At the ML-r²SCAN level, CeOS (space group P4/nmm) shows a conduction-band effective mass of 8.0 m_0.
At the ML-r2SCAN+rVV10 with HSE06 band edges level, the ML GaSe/NiAl(110) interface (remark: this method failed a lab check) shows an n-SBH of 1.03 eV.